Task: estimate the ML-r2SCAN+rVV10 result for RhPt3Bi2MnS7 in C2/m.
Answer: predicted energy gap 0.00 eV

Q: What does ML-r2SCAN with HSE06 band edges give for Cr on Si's site in SrSiN2 in I-42d (remark: further charges may be stable)?
A: The E(+/0) - E_VBM is 1.79 eV.

Task: estimate the ML-r2SCAN+rVV10 result for Au3Cu3Y2Ca4 in R3m.
Answer: ΔHf -0.44 eV per atom

Q: What does ML-r2SCAN+rVV10 give for a rhombohedral Ca2PI (10-14)/tetragonal TlSe (110) junction, lattice match 3 (remark: this method failed a lab check)?
A: The work of interfacial separation is 0.53 J/m2.

Task: estimate the ML-r2SCAN+rVV10 result for non-crystalline Si0.71La0.2Al0.09O1.855 (remark: a learned potential made the glass).
Answer: mass density 3.26 g/cm^3

Q: What does ML-r2SCAN+U give for MnV2F6 in C2/m?
A: The mh is 17.5 m_e.

Task: estimate the ML-r²SCAN result for the OsNiNb (1 0 0) surface in Pnma.
Answer: DFT-r2SCAN adsorption energy of atomic hydrogen -0.82 eV

Task: estimate the ML-r²SCAN result for germanium dissolved at low concentration in Al (aluminum) in I4/mmm.
Answer: solution energy referenced to the solute's elemental chemical potential 0.63 eV